Ta(110) on LiYF<sub>4</sub>(101) / ML-r²SCAN+rVV10 with HSE06 band edges / electron barrier height 3.5 eV
Hf<sub>2</sub>Zr<sub>2</sub>Ti<sub>3</sub> intermetallic (space group #12) / ML-r2SCAN / free-carrier plasma frequency 2.6 eV
a-Co<sub>0.79</sub>B<sub>0.18</sub>Hf<sub>0.03</sub> / ML-r2SCAN (remark: a learned potential made the glass) / formation energy E<sub>f</sub> 0.0 eV per atom
C15 LuIr<sub>2</sub>(100)/hexagonal CdSe(10-10) interface / ML-r²SCAN+rVV10 with HSE06 band edges (remark: this method failed a lab check) / electron barrier height 0.0 eV